Machine-learning estimates, not calculations

According to estimated hybrid DFT (HSE06), the Sn_Ge-Au_Ge complex in diamond-cubic Ge in Fd-3m, No. 227 has an association energy (isolated defects minus complex) for neutral defects of 0.18 eV. According to estimated hybrid DFT (HSE06), Ca on In's site next to Si on Ga's site in InGaZnO4 in P2/m (an ordered alloy) has an association energy (isolated defects minus complex) for neutral defects of 2.97 eV. According to ML-estimated hybrid DFT (HSE06), the C_i-Si_Al complex in 2H-AlN has an association energy (isolated defects minus complex) for (Si_Al–C_i)^0 formed from Si_Al^+1 + C_i^-1 of 1.25 eV. At the estimated hybrid DFT (HSE06) level, the In_Zn-Be_Zn complex in zincite (ZnO) shows an association energy (isolated defects minus complex) for n-type limit, EF = Ec of 0.09 eV. At the estimated hybrid DFT (HSE06) level, the Na_i-C_i complex in cubic BAs in F-43m, No. 216 shows an association energy (isolated defects minus complex) for (C_i–Na_i)^+1 formed from C_i^0 + Na_i^+1 of 0.6 eV. At the ML-estimated hybrid DFT (HSE06) level, the N_O-Lu_Si complex in alpha-quartz SiO2 in P3_221, No. 154 shows an association energy (isolated defects minus complex) for n-type limit, EF = Ec of -1.56 eV. At the estimated hybrid DFT (HSE06) level, the Sc_Hf-Mg_Si complex in zircon-type HfSiO4 shows an association energy (isolated defects minus complex) for (Mg_Si–Sc_Hf)^0 formed from Mg_Si^+1 + Sc_Hf^-1 of 0.82 eV. According to estimated hybrid DFT (HSE06), the Cl_i-Zr_Ti complex in anatase TiO2 in I4_1/amd, No. 141 has an association energy (isolated defects minus complex) for neutral defects of 0.08 eV. At the estimated hybrid DFT (HSE06) level, the Mo_Zr-Ga_Zr complex in monoclinic ZrO2 in P2_1/c, No. 14 shows an association energy (isolated defects minus complex) for Fermi level at the host's own trapped hole's level of -0.06 eV. At the ML-hybrid DFT (HSE06) level, the Sn_Si-Br_N complex in β-Si3N4 in P6_3/m, No. 176 shows an association energy (isolated defects minus complex) for (Br_N–Sn_Si)^+2 formed from Br_N^+2 + Sn_Si^0 of 0.06 eV. According to estimated hybrid DFT (HSE06), the H_i-C_i complex in monoclinic ordered Hf0.5Zr0.5O2 in Pc, No. 7 (long-range-ordered alloy) has an association energy (isolated defects minus complex) for Fermi level at the host's own trapped hole's level of -0.3 eV. According to ML-hybrid DFT (HSE06), the Na_i-Sb_Si complex in zinc blende Si0.5Ge0.5 (long-range-ordered alloy) has an association energy (isolated defects minus complex) for (Sb_Si–Na_i)^0 formed from Sb_Si^+1 + Na_i^+1 + 2 e⁻ of 0.1 eV. According to surrogate hybrid DFT (HSE06), the Zr_Ge-Lu_Ge complex in α-quartz GeO2 in P3_121, No. 152 has an association energy (isolated defects minus complex) for n-type limit, EF = Ec of 0.05 eV. According to surrogate hybrid DFT (HSE06), the C_i-Nb_Mo complex in molybdenite (MoS2) in P6_3/mmc, No. 194 has an association energy (isolated defects minus complex) for (Nb_Mo–C_i)^0 formed from Nb_Mo^-1 + C_i^+1 of 0.75 eV. At the ML-estimated hybrid DFT (HSE06) level, the Zr_Al-Na_Al complex in zinc blende AlAs in F-43m, No. 216 shows an association energy (isolated defects minus complex) for neutral defects of 1.82 eV. At the ML-hybrid DFT (HSE06) level, interstitial Li next to interstitial Na in wurtzite BeO in P63mc shows an association energy (isolated defects minus complex) for EF = Ev + Eg/2 of -0.66 eV. According to estimated hybrid DFT (HSE06), P on C's site next to interstitial Fe in 4H-SiC in P63mc has an association energy (isolated defects minus complex) for neutral defects of 0.13 eV. At the ML-hybrid DFT (HSE06) level, a vacancy of C next to interstitial Li in C in Fd-3m shows an association energy (isolated defects minus complex) for (Vac_C–Li_i)^-2 formed from Vac_C^-2 + Li_i^0 of 6.71 eV. According to estimated hybrid DFT (HSE06), the Zr_Ga-F_O complex in β-Ga2O3 has an association energy (isolated defects minus complex) for neutral defects of -0.62 eV. According to ML-hybrid DFT (HSE06), the Ta_Ti-Si_Ti complex in tetragonal TiSrO3 in I4/mcm, No. 140 has an association energy (isolated defects minus complex) for Fermi level at the host's own trapped hole's level of -0.1 eV. According to estimated hybrid DFT (HSE06), the N_i-Sn_Hf complex in monoclinic HfO2 has an association energy (isolated defects minus complex) for (Sn_Hf–N_i)^-1 formed from Sn_Hf^0 + N_i^-1 of 0.22 eV. At the estimated hybrid DFT (HSE06) level, the Na_i-Vac_In complex in CuAu-I ordered In0.5Ga0.5As in P-4m2, No. 115 (long-range-ordered alloy) shows an association energy (isolated defects minus complex) for p-type limit, EF = Ev of 0.55 eV. At the ML-predicted hybrid DFT (HSE06) level, the Ti_W-Li_W complex in 2H-WS2 in P6_3/mmc, No. 194 shows an association energy (isolated defects minus complex) for neutral defects of 0.75 eV. According to surrogate hybrid DFT (HSE06), the Mn_Ca-Be_Ca complex in fluorite CaF2 has an association energy (isolated defects minus complex) for neutral defects of 0.3 eV. According to surrogate hybrid DFT (HSE06), a vanadium interstitial neighboring a vanadium interstitial in Si-I has an association energy (isolated defects minus complex) for (vanadium_i–vanadium_i)^+1 formed from vanadium_i^0 + vanadium_i^+1 of 1.26 eV. At the ML-predicted hybrid DFT (HSE06) level, the Sb_Ga-In_Ga complex in cubic GaP shows an association energy (isolated defects minus complex) for neutral defects of 0.09 eV. At the estimated hybrid DFT (HSE06) level, the Na_i-Cl_i complex in hexagonal BN shows an association energy (isolated defects minus complex) for (Cl_i–Na_i)^+1 formed from Cl_i^0 + Na_i^+1 of 0.74 eV. According to ML-estimated hybrid DFT (HSE06), the Mn_i-Na_Sn complex in alpha-SnO in P4/nmm, No. 129 has an association energy (isolated defects minus complex) for n-type limit, EF = Ec of 0.71 eV. At the ML-estimated hybrid DFT (HSE06) level, Re on Si's site next to a vacancy of N in Si2N2O in Cmc21 shows an association energy (isolated defects minus complex) for (Re_Si–Vac_N)^-1 formed from Re_Si^0 + Vac_N^-1 of 2.51 eV. At the ML-predicted hybrid DFT (HSE06) level, Cl on Te's site next to interstitial H in ZnTe in F-43m shows an association energy (isolated defects minus complex) for n-type limit, EF = Ec of 0.33 eV. At the estimated hybrid DFT (HSE06) level, the Te_S-Sc_Zn complex in sphalerite (ZnS) shows an association energy (isolated defects minus complex) for (Sc_Zn–Te_S)^+1 formed from Sc_Zn^+1 + Te_S^0 of 0.13 eV. At the ML-hybrid DFT (HSE06) level, Al on In's site next to Te on P's site in zinc-blende InP in F-43m shows an association energy (isolated defects minus complex) for neutral defects of 0.03 eV.